According to ML-r²SCAN+rVV10, Cu₄In₃Ga₃As₆Te₄ (space group Pc, #7) has a predicted band gap Eg of 0.00 eV.

According to ML-r²SCAN, the (10-11) surface of Sc5Sn3Ni (space group P63/mcm) has a work function Φ of 3.48 eV.

According to ML-r²SCAN+rVV10, the zinc silicon nitride(110) surface (space group I-42d, #122) has an ionization potential of 6.11 eV.

According to ML-HSE06, lanthanum zirconate (space group Fd-3m, #227) has an ε∞ of 4.14.

At the ML-r²SCAN+rVV10 with HSE06 band edges level, O on Se's site in TeSe (space group P1) (in the growth that favours it most) (remark: further charges may be stable) shows an E_form (EF at midgap) of 1.18 eV.

At the ML-HSE06 level, Pb15RhTe32 (space group I4) shows a predicted band gap Eg of 0.00 eV.

At the ML-r²SCAN level, zirconium silver silicide (Zr₄AgSi₄) (space group C2/m, #12) shows a plasma frequency ωp of 2.92 eV.

At the ML-r²SCAN level, SrMnPt₃ intermetallic (space group P6₃/mmc, #194) shows a plasma frequency ωp of 2.98 eV.